Surrogate-model predictions for possibly hypothetical materials (not calculations).

Calculations on interstitial Mo in AlNbO4 (C2/m) with ML-r2SCAN with HSE06 band edges (remark: further charges may be stable) yield an ε(+/0) − Ev of 3.99 eV.
With ML-DD-RSH-CAM, we obtain for Eu_{Ba} in BaMn2O3 (P41212) (remark: further charges may be stable) an ε(+/0) − Ev of 1.74 eV.
With ML-r2SCAN with HSE06 band edges, we obtain for S_{F} in NaAuF4 (I4/mcm) (remark: further charges may be stable) an ε(+/0) − Ev of 1.84 eV.
Calculations on N vacancy in SrZrN2 (P4/nmm) with ML-DD-RSH-CAM (remark: further charges may be stable) yield an ε(+/0) − Ev of 2.55 eV.
With ML-r2SCAN with HSE06 band edges, we obtain for Er_{Mg} in MgTi2O2(PO4)2 (P21/c) (remark: further charges may be stable; 4f levels left out) an ε(+/0) − Ev of 3.97 eV.
With ML-r2SCAN with HSE06 band edges, we obtain for Al on Mg's site in Mg3WO6 (R-3) (remark: further charges may be stable) an ε(+/0) − Ev of 3.81 eV.
Calculations on H_{i} in Mg2VN3 (Cmc21) with ML-r2SCAN with HSE06 band edges (remark: further charges may be stable) yield an ε(+/0) − Ev of 2.33 eV.
With ML-HSE06 hybrid DFT, we obtain for Br_{Se} in W2MoSe6 (P-6m2) (remark: further charges may be stable) an ε(+/0) − Ev of 1.07 eV.
With ML-r2SCAN+rVV10 with HSE06 band edges, we obtain for S_{Bi} in AgBi2Se3Cl (P21/m) (remark: further charges may be stable) an ε(+/0) − Ev of 0.52 eV.
Calculations on Sb_{Ge} in In2GeS4 (Pnma) with ML-DD-RSH-CAM (remark: further charges may be stable) yield an ε(+/0) − Ev of 1.45 eV.
With ML-r2SCAN+rVV10 with HSE06 band edges, we obtain for Al_{Mg} in MgSe (P63mc) (remark: further charges may be stable) an ε(+/0) − Ev of 3.52 eV.
With ML-r2SCAN with HSE06 band edges, we obtain for N_{Ca} in Ca2TaWN5 (Cmc21) (remark: further charges may be stable) an ε(+/0) − Ev of 1.37 eV.